Machine-learning estimates, not calculations

Calculations on strontium(001)/nickel germanide (011) with ML-predicted r2SCAN+rVV10 (remark: this method has passed no lab check, and failed one on pairs that react) yield an ideal work of separation of 2.1 J m-2.
With ML-predicted r2SCAN+rVV10, we obtain for zirconium disilicide (010) covered by holmium(0001) an ideal work of separation of 3.6 J m-2.
Calculations on cadmium diphosphide (100) covered by Cu3Al(001) with ML-predicted r2SCAN+rVV10 (remark: this method failed a lab check: work of separation) yield an ideal work of separation of 1.3 J m-2.
With ML-predicted r2SCAN+rVV10, we obtain for zinc hexafluorostannate (01-12) covered by iron platinum (100) (remark: this method failed a lab check: work of separation) an ideal work of separation of 0.9 J m-2.
Calculations on I41/a CaWO4(112) on P21/c NdCuS2(001) with ML-predicted r2SCAN+rVV10 yield an ideal work of separation of 1.1 J m-2.
With ML-predicted r2SCAN+rVV10, we obtain for hafnium triselenide (001) covered by potassium(100) (remark: this method failed a lab check: work of separation) an ideal work of separation of 1.2 J m-2.
With ML-predicted r2SCAN+rVV10, we obtain for Ga2AsP(001) [zincblende (100)] covered by Ru2Si(001) (remark: this method failed a lab check: work of separation) an ideal work of separation of 2.3 J m-2.
With ML-predicted r2SCAN+rVV10, we obtain for boron subarsenide (10-11) covered by Mo2GaC(10-10) (remark: this method failed a lab check: work of separation) an ideal work of separation of 1.9 J m-2.
With ML-predicted r2SCAN+rVV10, we obtain for Y3TaO7(010) covered by zirconium silicon sulfide (001) (remark: this method failed a lab check: work of separation) an ideal work of separation of 0.8 J m-2.
With ML-predicted r2SCAN+rVV10, we obtain for magnesium(0001) covered by tantalum nitride (10-11) [P-6m2] an ideal work of separation of 2.6 J m-2.
With ML-predicted r2SCAN+rVV10, we obtain for P4/nmm PaAs2(001) on Pm-3m ZrRh3(111) an ideal work of separation of 3.2 J m-2.
With ML-predicted r2SCAN+rVV10, we obtain for lithium(110) covered by Zr3AlN(001) an ideal work of separation of 1.8 J m-2.